# Predictions of a model fitted to DFT for real and hypothetical materials (not first-principles results)

When the (301) surface plane of sodium gallium sulfide (NaGaS$_2$) (space group I4/mcm) is calculated with ML-r2SCAN+rVV10, the surface energy per unit area is 0.5 J/m².
When Co$_{39}$W$_{38}$Sr$_{13}$Si$_{10}$ metallic glass (at.%) is calculated with ML-DFT (r2SCAN) (remark: a learned potential made the glass; the modulus is about 15% above a fully relaxed glass's), the E is 102 GPa.
We ran ML-DFT (r2SCAN) on CuAs2O6 (space group P63/mcm) and found that its formation energy from the elements is -1.1 eV atom⁻¹.
When the Ba$_{0.5}$Sr$_{0.5}$ZrO$_3$/BaSn$_{0.75}$Ge$_{0.25}$O$_3$ interface, (001) orientation, at the in-plane lattice constant of LaInO$_3$ is calculated with an ML model of a dielectric-dependent hybrid + spin-orbit coupling (remark: this method failed a lab check), the conduction band offset ΔE$_c$ (positive if lower in the first layer) is -3.1 eV.
We ran ML-DFT (r2SCAN) on Sr$_3$Hf$_2$Mg$_4$Sn$_3$Au$_3$ (space group P2$_1$/m) and found that its plasma frequency is 2.2 eV.
When cesium copper hydride (Cs$_3$CuH$_4$) (space group Pmmn) is calculated with ML-DFT (r2SCAN), the valence-band hole effective mass is 1.4 m0.
When the FePd(100)/Ta$_2$Ni(110) interface, coincidence cell 2 is calculated with ML-r2SCAN+rVV10 (remark: this method failed a lab check), the work of separation (WoS) is 5.1 J/m².
We ran ML-DFT (r2SCAN) on Sc₂FeIrPt₈ (space group Pbam, no. 55) and found that its plasma frequency is 3.4 eV.
When a-Al$_2$O$_3$–ZrO$_2$–TiO$_2$ (48.1 mol% Al$_2$O$_3$, 47.4 mol% ZrO$_2$, 4.4 mol% TiO$_2$) is calculated with ML-r2SCAN+rVV10 (remark: a learned potential made the glass), the E is 147 GPa.
We ran ML-DFT (r2SCAN) on LiSrLaTeO$_6$ (space group Pc) and found that its valence-band hole effective mass is 5 m0.
We ran ML-r2SCAN+rVV10, quasi-harmonic to first order on Ca13Ge3Bi6Sb (space group Pbam) and found that its mean linear thermal expansion coefficient at 300 K from r2SCAN is 15 10⁻⁶/K.
When the (100) surface of Ba2NdAlO5 (space group P21) (from the bulk band edges) is calculated with ML-DFT (r2SCAN) (remark: 4f levels left out), the ionization potential is 5.2 eV.
When amorphous Ge53S22Te25 is calculated with ML-r2SCAN with HSE06's shift (remark: a learned potential made the glass; this method failed a lab check), the estimated Tauc band gap is 0.5 eV.
We ran ML-r2SCAN on a learned potential's paths on migration of the Na vacancy in sodium tellurite (space group P2$_1$/c) (ion charge: 1, path: the easiest) and found that its activation barrier for hopping is 0.6 eV.
When copper iridium oxide (CuIrO$_4$) (space group Cmmm) is calculated with ML-r2SCAN+U, the formation energy from the elements is -0.8 eV atom⁻¹.
When RbLiSb$_2$S$_4$ (space group C2) is calculated with ML-hybrid DFT (HSE06), the estimated E$_{gap}$ is 2.1 eV.